Learned estimates of DFT results (not first-principles results)

Co<sub>5</sub>GaMn<sub>5</sub>Ca in Pm by ML-r2SCAN meta-GGA → formation energy per atom -0.05 eV atom⁻¹
ZnTe–GaAs heterointerface on a (001) Al<sub>0.9375</sub>Ga<sub>0.0625</sub>As substrate by ML-HSE06 + SOC (remark: this method failed a lab check) → conduction band step from ZnTe to GaAs -0.69 eV
1L arsenene supported on Mo(111) by ML-r2SCAN+rVV10 with HSE06 band edges (remark: this method failed a lab check) → Schottky barrier Φ<sub>n</sub> 1.10 eV
Ti(0001) on a scheelite-type BaWO<sub>4</sub>(101) substrate by ML-r2SCAN+rVV10 with HSE06 band edges → Schottky barrier Φ<sub>n</sub> 1.10 eV